crystal	space group	theory	result
Ta4CuAg3	P4mm	ML-DFT-r2SCAN	average interband ε₂ between 800 and 2500 nm 36.9
CeNiPuI6	P-31c	ML-r2SCAN+U	hole effective mass in the ab plane 14.3 m0
monoclinic GeLi2MgSe2Te2	Pc	ML-DFT-r2SCAN	magnetic moment per atom 0.000 μB/atom
trigonal BiSb2Zn	P3m1	ML-r2SCAN+rVV10	inverse volume compressibility 46 GPa
tetragonal Ca2GeP2Pt3SrZn6	I4mm	ML-DFT-r2SCAN	lightness in the CIE L*a*b* color space 73.0
trigonal MnNi9	P-3m1	ML-DFT-r2SCAN	abs((N_↑ − N_↓)/(N_↑ + N_↓)) at EF 72.1 %
orthorhombic Ca2Pb2Se5	Cmc21	ML-r2SCAN+rVV10	hole effective mass along [001] 0.89 m0
Al6Co13Ni2Rh3	Cmmm	ML-DFT-r2SCAN	33 component of the elastic stiffness tensor in Voigt notation 299 GPa